At the ML-r2SCAN+rVV10 level, tetragonal AgMgInSe3 in P-4 (temperature: 300) shows a direction-averaged phonon thermal conductivity of the isotopically pure crystal at 300 K from the Boltzmann transport equation with r2SCAN of 1.07 W/(m·K).
According to ML-r2SCAN meta-GGA, Al2GeSiTe6 in Cc (temperature: 300) has a direction-averaged phonon thermal conductivity of the isotopically pure crystal at 300 K from the Boltzmann transport equation with r2SCAN of 0.93 W/(m·K).